Machine-learning estimates, not calculations

With ML-predicted r2SCAN+rVV10, we obtain for ZnRh₂O₄(110) (Fd3̄m) on a BaPbO₃(001) (Imma) substrate a work per unit area to separate the interface into two free surfaces of 2.74 J/m2.
With ML-predicted r2SCAN+rVV10, we obtain for Nb(110) (Im3̄m) on an Ag₂O₃(110) (Fdd2) substrate (remark: this method failed a lab check: work of separation) a work per unit area to separate the interface into two free surfaces of 7.55 J/m2.
With ML-predicted r2SCAN+rVV10, we obtain for TmTl(100) (Pm3̄m) on a Hf(101̄1) (P6₃/mmc) substrate a work per unit area to separate the interface into two free surfaces of 2.9 J/m2.
With ML-predicted r2SCAN+rVV10, we obtain for ScPt₃(110) (Pm3̄m) on a La₂O₃(110) (Ia3̄) substrate (remark: this method failed a lab check: work of separation) a work per unit area to separate the interface into two free surfaces of 2.01 J/m2.